These calculated values have been blurred a little, so none is exact

Calculations on Vac_Ga-Fe_Ga in gallium nitride with approximate HSE06 yield a pairing energy (positive means attraction) for Fe_Ga^0 + Vac_Ga^1- → (Fe_Ga-Vac_Ga)^1- of 0.52 eV. With approximate HSE06, we obtain for Sn_Ge-Ga_Si in zincblende SiGe (F-43m) (atomically ordered alloy) (remark: Sn_Ge(0) can rearrange into a lower defect) a pairing energy (positive means attraction) for neutral defects of -0.45 eV. Calculations on H_i-N_O in rutile tin dioxide (P42/mnm) with approximate HSE06 yield a pairing energy (positive means attraction) for N_O^1- + H_i^1+ → (N_O-H_i)^0 of 2.25 eV. With approximate HSE06, we obtain for F_i-Mg_Si in quartz (silica) (P3221) (remark: Mg_Si–F_i(+2) can rearrange into a lower defect; the host may rearrange around Mg_Si–F_i(+2); Mg_Si–F_i can rearrange into a lower defect; the host may rearrange around Mg_Si(+1); a lower state of Mg_Si(+1) may be missing; F_i(+1) can rearrange into a lower defect; F_i can rearrange into a lower defect) a pairing energy (positive means attraction) for Mg_Si^1+ + F_i^1+ → (Mg_Si-F_i)^2+ of 1.21 eV. With approximate HSE06, we obtain for a vacancy of N next to interstitial H in h-BN (P63/mmc) a pairing energy (positive means attraction) for Vac_N^1+ + H_i^1- → (Vac_N-H_i)^0 of 2.84 eV. With approximate HSE06, we obtain for Ti on Ga's site next to Zn on Ga's site in β-Ga2O3 (C2/m) a pairing energy (positive means attraction) for Ti_Ga^1+ + Zn_Ga^1- → (Ti_Ga-Zn_Ga)^0 of 0.39 eV. With approximate HSE06, we obtain for Y_Hf-C_O in orthorhombic hafnium oxide (Pca21) a pairing energy (positive means attraction) for C_O^1- + Y_Hf^1- → (C_O-Y_Hf)^2- of -0.55 eV. Calculations on Vac_W-N_S in tungstenite (tungsten disulfide) (P63/mmc) with approximate HSE06 yield a pairing energy (positive means attraction) for N_S^0 + Vac_W^0 → (N_S-Vac_W)^0 of 0.06 eV. With approximate HSE06, we obtain for F on C's site next to Si on C's site in 4H-SiC (P63mc) a pairing energy (positive means attraction) for F_C^1+ + Si_C^0 → (F_C-Si_C)^1+ of 1.26 eV. Calculations on F_O-F_O in monoclinic IGZO (P2/m) (atomically ordered alloy) with approximate HSE06 yield a pairing energy (positive means attraction) for Fermi energy at the conduction band edge of -0.27 eV. With approximate HSE06, we obtain for Vac_O-Ga_Mg in magnesium oxide a pairing energy (positive means attraction) for Ga_Mg^0 + Vac_O^0 → (Ga_Mg-Vac_O)^0 of 1.19 eV. With approximate HSE06, we obtain for Vac_N-Mg_Si in beta-silicon nitride a pairing energy (positive means attraction) for Mg_Si^2- + Vac_N^1+ → (Mg_Si-Vac_N)^1- of 2.89 eV. Calculations on Na_Zn-Cl_O in zinc oxide with approximate HSE06 (remark: a level of Na_Zn may be missing) yield a pairing energy (positive means attraction) for Fermi energy at mid-gap of 0.3 eV. With approximate HSE06, we obtain for Hf on Y's site next to interstitial O in cubic Y2O3 (Ia-3) a pairing energy (positive means attraction) for Fermi energy at the conduction band edge of 0.2 eV. Calculations on Vac_Mo-Ti_Mo in 2H-molybdenum disulfide with approximate HSE06 yield a pairing energy (positive means attraction) for Ti_Mo^1- + Vac_Mo^1- → (Ti_Mo-Vac_Mo)^2- of 0.86 eV. With approximate HSE06, we obtain for Sc_Hf-Al_Zr in monoclinic HZO (Pc) (atomically ordered alloy) (remark: the host may rearrange around Al_Zr–Sc_Hf(0); Al_Zr–Sc_Hf can rearrange into a lower defect) a pairing energy (positive means attraction) for neutral defects of 0.96 eV. With approximate HSE06, we obtain for Au on Si's site next to interstitial vanadium (V, which isn't a vacancy) in diamond cubic Si (Fd-3m) a pairing energy (positive means attraction) for Au_Si^1- + vanadium_i^0 → (Au_Si-vanadium_i)^1- of 1.63 eV. With approximate HSE06, we obtain for H_i-C_N in aluminum nitride (remark: C_N–H_i(+4) may not be converged) a pairing energy (positive means attraction) for C_N^3+ + H_i^1+ → (C_N-H_i)^4+ of 0.15 eV. Calculations on H_i-H_i in sinoite (disilicon dinitride oxide) with approximate HSE06 yield a pairing energy (positive means attraction) for Fermi energy at the valence band edge of -0.94 eV. With approximate HSE06, we obtain for Zr_Al-Si_Al in sapphire (alumina) (remark: some electrons of Si_Al–Zr_Al(-4) may be the host's own; some electrons of Si_Al(-3) may be the host's own) a pairing energy (positive means attraction) for Fermi energy at the conduction band edge of 1.8 eV. Calculations on Al on Ge's site next to Si on Ge's site in α-quartz GeO2 (P3121) with approximate HSE06 yield a pairing energy (positive means attraction) for Al_Ge^0 + Si_Ge^0 → (Al_Ge-Si_Ge)^0 of -0.06 eV. Calculations on La_Ca-La_Ca in cubic calcium fluoride (Fm-3m) with approximate HSE06 (remark: the host may rearrange around La_Ca–La_Ca(-1); the host may rearrange around La_Ca(-1)) yield a pairing energy (positive means attraction) for La_Ca^1- + La_Ca^0 → (La_Ca-La_Ca)^1- of 1.46 eV. With approximate HSE06, we obtain for O_i-Sn_In in bixbyite indium oxide a pairing energy (positive means attraction) for Fermi energy at the conduction band edge of 0.97 eV. With approximate HSE06, we obtain for Vac_O-F_O in tetragonal zirconium silicate (I41/amd) a pairing energy (positive means attraction) for neutral defects of 1.26 eV. Calculations on H_i-Zr_Sc in cubic scandium oxide with approximate HSE06 yield a pairing energy (positive means attraction) for Zr_Sc^1+ + H_i^1- → (Zr_Sc-H_i)^0 of 0.23 eV. With approximate HSE06, we obtain for Sn on In's site next to interstitial H in CuAu-I ordered InGaAs2 (P-4m2) (an ordered alloy) a pairing energy (positive means attraction) for Fermi energy at the valence band edge of -0.39 eV. Calculations on Sn_C-Be_C in cubic carbon (Fd-3m) with approximate HSE06 yield a pairing energy (positive means attraction) for Be_C^0 + Sn_C^0 → (Be_C-Sn_C)^0 of 5.57 eV. With approximate HSE06, we obtain for Hf on Zr's site next to Ti on Zr's site in monoclinic ZrO2 (P21/c) a pairing energy (positive means attraction) for Hf_Zr^0 + Ti_Zr^2- → (Hf_Zr-Ti_Zr)^2- of 0.17 eV. Calculations on Mg_Ti-Mg_Ti in tetragonal strontium titanate (I4/mcm) with approximate HSE06 (remark: sensitive to the host's soft mode; the perfect host can distort, which the reference lacks; the host may rearrange around Mg_Ti–Mg_Ti(0); the host may rearrange around Mg_Ti(0)) yield a pairing energy (positive means attraction) for neutral defects of -0.31 eV. Calculations on N_P-Mg_Ga in gallium phosphide with approximate HSE06 yield a pairing energy (positive means attraction) for Fermi energy at mid-gap of 1.15 eV. With approximate HSE06, we obtain for Vac_As-Si_Ga in gallium arsenide (remark: Si_Ga–v_As can rearrange into a lower defect; v_As can rearrange into a lower defect) a pairing energy (positive means attraction) for Si_Ga^1+ + Vac_As^1- → (Si_Ga-Vac_As)^0 of -0.01 eV. With approximate HSE06, we obtain for N on O's site next to Si on Hf's site in HfSiO4 (I41/amd) (remark: N_O–Si_Hf(+5) may not be converged; N_O(+5) may not be converged; the host may rearrange around N_O(+5)) a pairing energy (positive means attraction) for N_O^5+ + Si_Hf^0 → (N_O-Si_Hf)^5+ of 3.69 eV.